Neural-network predictions for materials that may not exist (not calculations).

ML-r²SCAN+rVV10 with HSE06 band edges run on Au(111) on a MgF2(101) (rutile structure) substrate finished: n-SBH = 3.98 eV